AlRuO4 (space group P-421m), O migration by the vacancy mechanism, charge: -2, path: the easiest by ML-r2SCAN on a learned potential's paths => migration barrier 1.21 eV
β-Al0.5In0.25Ga1.25O3/β-(AlxGa1−x)2O3 (x = 0.75), coherently strained to (001)-oriented β-Ga2O3 by an ML model of a dielectric-dependent hybrid with spin–orbit coupling (remark: this method failed a lab check) => electron barrier from the first layer into the second 1.07 eV
Ni3CrTiNaS10 (space group P-1) by ML-DFT (r2SCAN) => predicted band gap 0.12 eV
MgS2(1 0 0) surface (space group Pa-3) by ML-DFT (r2SCAN) => ionization potential 5.89 eV
crystalline NbTaN2 in contact with amorphous HfSiO4, with 4.5 interfacial O atoms per nm² by ML-DFT (r2SCAN) (remark: a learned potential made the glass) => unrelaxed work of separation 3.11 J/m²
Bi2SeO6 (space group P21/c) by ML-DFT (r2SCAN) => static dielectric constant 17.3
Pt14Pd15Fe7VAl2 (space group R3), palladium–platinum anti-site defect pair, charge: 0 by ML-DFT (r2SCAN) => energy to exchange two nearby atoms -0.15 eV
Sc2Ge4O11 (space group C2/c) by ML-DFT (r2SCAN) => electronic permittivity 3.48
Ti4InN3 (space group P63/mmc), V_N^0, N-rich by ML-DFT (r2SCAN) => formation energy 3.59 eV
AgCSeO3F3 bilayer by ML-r2SCAN+rVV10 (remark: this method failed a lab check) => work of separation 0.191 J/m²
Hf0.92Mg0.06Al0.02O1.93 glass by ML-r2SCAN+rVV10 (remark: a learned potential made the glass) => formation energy -3.70 eV/atom
PtMoTiTa (space group P4mm) by ML-DFT (r2SCAN) => bulk modulus 218 GPa
RhNiSrP2(1 0 1) surface (space group I-4m2) by ML-BEEF-vdW, on RPBE's structures => adsorption energy of H by BEEF-vdW -0.10 eV
Hg3P6O6N8 (space group I4/mcm), Mn_Hg by ML-r2SCAN with HSE06 band edges (remark: further charges may be stable) => transition level above valence band (0/-1) 3.26 eV
Ag6Tc3Zn2La6Na3Cl30 (space group P2/m) by ML-r2SCAN+rVV10 => predicted band gap 1.27 eV
Nb (space group Fm-3m), isolated Te impurity by ML-DFT (r2SCAN) => heat of solution from its element -0.61 eV
PtSn2 contact on ZnS(001) by ML-r2SCAN with HSE06 band edges (remark: this method failed a lab check) => electron barrier 1.60 eV
Al2CaO4 (space group P21/m), O_i by ML-r2SCAN with HSE06 band edges (remark: further charges may be stable) => transition level above valence band (0/-1) 3.04 eV
C7H9AgF4O4S2(1 1 -1) surface (space group P-1) by ML-r2SCAN+rVV10 => ionization potential 5.71 eV
Pd2B (space group Pnnm) by ML-DFT (r2SCAN) (remark: without LO-TO splitting) => highest zone-center phonon 657 cm-1
bct In(101)/tetragonal BaO2(001) stack by ML-r2SCAN+rVV10 (remark: this method failed a lab check) => work of separation 1.02 J/m²
tellurium aluminum oxynitride glass (Al/(Te+Al) = 0.2, N/(N+O) = 0.37) by ML-hybrid DFT (HSE06) (remark: a learned potential made the glass) => predicted gap with tail states 2.62 eV
RbSmC2O6 (space group C2/c) by ML-DFT (r2SCAN) => electron effective mass 1.25 m_e
Pt2ZnY3 (space group P4/mmm) by ML-DFT (r2SCAN) => predicted band gap 0.00 eV